A fitted model's guesses for known or invented materials (not simulated directly)

We ran ML-r2SCAN+rVV10 and r2SCAN on Cd<sub>4</sub>SSe<sub>3</sub> (P-43m) and found that its hole polaron mass is 0.95 m_e.

When the point defect Zr<sub>Y</sub> in YAgTe<sub>2</sub> (P-42<sub>1</sub>m) is calculated with ML-DD-RSH-CAM (remark: further charges may be stable), the transition level below conduction band (0/-1) is 0.07 eV.

We ran ML-r2SCAN on PtPdZnGa (P4mm) and found that its hydrostatic bulk modulus is 176 GPa.

When Y<sub>2</sub>Cd<sub>3</sub>In<sub>3</sub> (Pmmm) is calculated with ML-r2SCAN, the resistivity times mean free path along worst axis is 16.8 ×10⁻¹⁶ Ω m².

When Ni on Y's site in KY3F10 (Fm-3m) (in the growth that favours it most) is calculated with ML-r2SCAN with HSE06 band edges (remark: further charges may be stable), the formation energy with Fermi level at valence band top (charge -1) is 4.61 eV.

We ran ML-r2SCAN+rVV10 on RbAuSe<sub>3</sub> (C2/c) and found that its vibrational free energy (100 K) is 8.4 meV/atom.

We ran ML-r2SCAN on La<sub>14</sub>Zn<sub>7</sub>Ni<sub>2</sub>Sn<sub>3</sub> (Amm2) and found that its interband ε2 (0.5 eV) is 75.

We ran ML-HSE06 on NaAsF6 (R-3) and found that its reflectance below the gap is 0.0240.